Estimated by a model fitted to DFT

TiSi2(001) [Fddd] grown on SrGa4(101) [I4/mmm] by ML-r²SCAN+rVV10 → work of separation 2 J/m²
KDyS2(10-14) [R-3m] grown on Si2N2O(100) [Cmc2_1] by ML-r²SCAN+rVV10 → work of separation 1.4 J/m²
Sn(110) [I4_1/amd] grown on TlI(001) [Cmcm] by ML-r²SCAN+rVV10 (remark: this method failed a lab check: work of separation) → work of separation 0.4 J/m²
Fm-3m Ir(100) on Pmc21 ScAlN2(010) [wurtzite (10-10)] by ML-r²SCAN+rVV10 (remark: this method failed a lab check: work of separation) → work of separation 3.2 J/m²
CoGe(110) [C2/m] grown on ScAl3(110) [Pm-3m] by ML-r²SCAN+rVV10 → work of separation 3 J/m²
Fd-3m Ca2Ta2O7(100) on P4/nmm WO3(001) by ML-r²SCAN+rVV10 → work of separation 1 J/m²
Zr2Ni(101) [I4/mcm] grown on Nb3Sn(100) [Pm-3n] by ML-r²SCAN+rVV10 → work of separation 3.8 J/m²
FeRh(110) [Pm-3m] grown on SnF3(100) [Fm-3m] by ML-r²SCAN+rVV10 (remark: this method failed a lab check: work of separation) → work of separation 0.6 J/m²
P63/mmc Hf(10-10) on Cmce Ga(001) by ML-r²SCAN+rVV10 → work of separation 3.1 J/m²
CoB(001) [Pnma] grown on Ni2Ge(001) [Pnma] by ML-r²SCAN+rVV10 → work of separation 4.4 J/m²
RbHoS2(10-14) [R-3m] grown on ZnCN2(100) [I-42d] by ML-r²SCAN+rVV10 → work of separation 0.6 J/m²
Ti9Se2(010) [Pbam] grown on ZrH2(101) [I4/mmm] by ML-r²SCAN+rVV10 → work of separation 2.1 J/m²
TaSi2(0001) [P6_422] grown on AgLaOS(102) [P4/nmm] by ML-r²SCAN+rVV10 (remark: this method failed a lab check: work of separation) → work of separation 1.6 J/m²
P-3m1 Rb2PtC2(10-10) on P-3m1 La2O3(01-11) by ML-r²SCAN+rVV10 → work of separation 0.2 J/m²
V3Sb(111) [Pm-3n] grown on Zn(0001) [P6_3/mmc] by ML-r²SCAN+rVV10 → work of separation 2.9 J/m²
P4/mmm MnGa(001) on Fm-3m CaO(100) by ML-r²SCAN+rVV10 (remark: this method failed a lab check: work of separation) → work of separation 1 J/m²